Estimated by a model fitted to DFT

ZrTe(10-10)/SnO2(100) interface / estimated r2SCAN+rVV10 (remark: this method failed a lab check: work of separation) / work of separation 0.33 J/m²